## Sr9Ti9Ni6O29 (Cmmm)
ML-HSE06 results
estimated energy band gap: 0.06 eV

## copper indium oxide Cu$_2$In$_2$O$_5$ (Pna2$_1$)
ML-r²SCAN+U results
shear modulus μ: 58 GPa

## KMnTl2MoF8 (Cc)
ML-r²SCAN+U results
electron band mass: 1.22 mₑ

## strontium copper antimonide SrCuSb$_2$ (Amm2), (111) surface plane
ML-r²SCAN results
E$_{surf}$: 0.53 J m⁻²

## Ga$_2$BP (I-42d)
ML-HSE06 results
electronic part of the relative permittivity (ε$_{el}$): 10.7

## P4/nmm BaZrN2(001) on P4/nmm BaHfN2(001)
ML-r²SCAN+rVV10 with HSE06 band edges results
valence-band offset (BaZrN$_2$ minus BaHfN$_2$): -0.06 eV

## O2C (Fm-3m), interstitial H
ML-r²SCAN with HSE06 band edges results
remark: further charges may be stable
(+1/0) CTL above the VBM: 4.40 eV

## Bi$_3$SbS$_6$ (P2$_1$/m)
ML-r²SCAN and r²SCAN+rVV10 results
total (electronic + ionic) dielectric constant: 69

## La$_{0.9}$Tm$_{0.1}$O$_{1.5}$/SiGe stack
ML-r²SCAN with hybrid band edges results
remark: a learned potential made the glass; this method failed a lab check; 4f levels left out
conduction band offset (La$_{0.9}$Tm$_{0.1}$O$_{1.5}$ minus SiGe): 2.18 eV

## β-tungsten, dilute-limit Ag incorporation
ML-r²SCAN results
solution energy E$_{sol}$ (elemental solute reference): 2.36 eV

## Sc2MnRh2 (Cmcm)
ML-r²SCAN results
free-carrier plasma frequency: 3.26 eV

## Pt(100) on a SiO$_2$(110) (P4$_2$/mnm) substrate
ML-r²SCAN+rVV10 results
remark: this method failed a lab check
W$_{sep}$: 0.91 J m⁻²

## magnesium zinc oxide Mg$_3$ZnO$_4$ (P-43m)
ML-r²SCAN, quasi-harmonic to first order results
direction-averaged linear expansion coefficient α$_L$(300 K) computed with the r2SCAN functional: 4.8 ×10⁻⁶ K⁻¹

## Sc3AsSe6 (C2/c)
ML-r²SCAN+rVV10 results
shear modulus μ: 28.0 GPa

## Ra2Y2Ir2Se (Cc)
ML-r²SCAN+rVV10 results
shear modulus μ: 18.2 GPa

## Mg2Mo3O8 (P63mc), W on Mo's site
ML-HSE06 results
remark: further charges may be stable
(+1/0) CTL above the VBM: 0.82 eV